# Values estimated by a neural network (not simulated directly)

When BaV2O6 (barium vanadium oxide) [P2_1/c] is calculated with ML-r2SCAN, the κ_min is 1.12 W m-1 K-1.

When intermetallic BaAuPt8Ga2 [P6/mmm] is calculated with ML-r2SCAN (remark: probably metallic, and in good metals electrons carry most of the heat), the κ_min is 0.601 W m-1 K-1.

When Ba2ZnRhO6 (barium zinc rhodium oxide) [Fm-3m] is calculated with ML-r2SCAN, the κ_min is 1.18 W m-1 K-1.

We ran ML-r2SCAN on Al2Ga5Ni4As3Pd6 [P2_1/c] (remark: probably metallic, and in good metals electrons carry most of the heat) and found that its κ_min is 0.92 W m-1 K-1.

We ran ML-r2SCAN on intermetallic La2Mg4IrPd [Amm2] (remark: probably metallic, and in good metals electrons carry most of the heat) and found that its κ_min is 0.542 W m-1 K-1.

We ran ML-r²SCAN+U on Ni4O5H2 [C2/m] and found that its κ_min is 1.78 W m-1 K-1.

When Al5Cu8Si5Rh2 [P3m1] is calculated with ML-r2SCAN (remark: probably metallic, and in good metals electrons carry most of the heat), the κ_min is 1.27 W m-1 K-1.

When BaMn2B2O6 [Pccn] is calculated with ML-r2SCAN, the κ_min is 1.16 W m-1 K-1.

When LaCo2Ag2TeMoO11 [P2_1] is calculated with ML-r2SCAN, the κ_min is 1.02 W m-1 K-1.

When ErPd6Ge6 (erbium palladium germanide) [P6/mmm] is calculated with ML-r2SCAN (remark: probably metallic, and in good metals electrons carry most of the heat), the κ_min is 0.781 W m-1 K-1.

We ran ML-r2SCAN on Sr2CuGe3 (strontium copper germanide) [Fmmm] (remark: probably metallic, and in good metals electrons carry most of the heat) and found that its κ_min is 0.720 W m-1 K-1.

We ran ML-r2SCAN on GeV3B4 [Pmm2] (remark: probably metallic, and in good metals electrons carry most of the heat) and found that its κ_min is 2.54 W m-1 K-1.

We ran ML-r²SCAN+U on SnTa2O7 (tin tantalum oxide) [P2_1] and found that its κ_min is 1.23 W m-1 K-1.

We ran ML-r2SCAN on Sr4Ni2RuN5 (strontium nickel ruthenium nitride) [C2/m] (remark: probably metallic, and in good metals electrons carry most of the heat) and found that its κ_min is 0.91 W m-1 K-1.

When Fe2Cu2Ca3O5S2 [I4/mmm] is calculated with ML-r2SCAN, the κ_min is 1.30 W m-1 K-1.

When Co2BiIr2S8 (cobalt bismuth iridium sulfide) [Pm] is calculated with ML-r²SCAN+rVV10 (remark: probably metallic, and in good metals electrons carry most of the heat), the κ_min is 0.797 W m-1 K-1.

We ran ML-r²SCAN+rVV10 on InIrF8 (indium iridium fluoride) [P2_1/m] and found that its κ_min is 0.721 W m-1 K-1.

When BiMo2O6 (bismuth molybdenum oxide) [P2_1] is calculated with ML-r²SCAN+U, the κ_min is 1.15 W m-1 K-1.

When In6Tc2O2N [C2/m] is calculated with ML-r2SCAN (remark: probably metallic, and in good metals electrons carry most of the heat), the κ_min is 0.687 W m-1 K-1.

When Zr3C2N [Immm] is calculated with ML-r2SCAN (remark: probably metallic, and in good metals electrons carry most of the heat), the κ_min is 1.94 W m-1 K-1.

When Mn2Pd9Au [P4/mmm] is calculated with ML-r2SCAN (remark: probably metallic, and in good metals electrons carry most of the heat), the κ_min is 0.806 W m-1 K-1.

When Sr5SnSb2 (strontium tin antimonide) [Pnma] is calculated with ML-r²SCAN+rVV10, the κ_min is 0.391 W m-1 K-1.

We ran ML-r²SCAN+U on FeNi2PO6 [R3] and found that its κ_min is 2.08 W m-1 K-1.

We ran ML-r2SCAN on IrNi3As8 (iridium nickel arsenide) [R-3] (remark: probably metallic, and in good metals electrons carry most of the heat) and found that its κ_min is 1.00 W m-1 K-1.

We ran ML-r2SCAN on GaIn8Hf9LaCa [Imm2] (remark: probably metallic, and in good metals electrons carry most of the heat) and found that its κ_min is 0.581 W m-1 K-1.

We ran ML-r2SCAN on intermetallic TiSn9Zn2 [P4/mmm] (remark: probably metallic, and in good metals electrons carry most of the heat) and found that its κ_min is 0.386 W m-1 K-1.

When NbMnRu2Sb2 [P4mm] is calculated with ML-r2SCAN (remark: probably metallic, and in good metals electrons carry most of the heat), the κ_min is 0.795 W m-1 K-1.

When BaV6Bi [Pm-3] is calculated with ML-r2SCAN (remark: probably metallic, and in good metals electrons carry most of the heat), the κ_min is 0.666 W m-1 K-1.

We ran ML-r2SCAN on intermetallic CaScZn2 [Fm-3m] (remark: probably metallic, and in good metals electrons carry most of the heat) and found that its κ_min is 0.777 W m-1 K-1.

We ran ML-r²SCAN+rVV10 on Zr5Si4BrCl7 [P2_12_12_1] and found that its κ_min is 0.586 W m-1 K-1.

We ran ML-r2SCAN on LaTaSi3 (lanthanum tantalum silicide) [P6_3/mmc] (remark: probably metallic, and in good metals electrons carry most of the heat) and found that its κ_min is 0.97 W m-1 K-1.

We ran ML-r2SCAN on Ga2BeSiN4 [I-42m] and found that its κ_min is 2.39 W m-1 K-1.